| compound | space group | theory | enthalpy of formation [eV atom⁻¹] |
|---|---|---|---|
| hexagonal DyNi3Co2 | P6/mmm, #191 | ML-DFT (r2SCAN) | -0.2 |